## Tl$_{2}$Si$_{4}$O$_{9}$(100) (C2/m, no. 12)
ML-r²SCAN+rVV10 results
VBM depth below vacuum: 5.86 eV

## Pb$_{2}$CaMoO$_{6}$(100) (Pa$\bar{3}$, no. 205)
ML-r²SCAN results
VBM depth below vacuum: 6.02 eV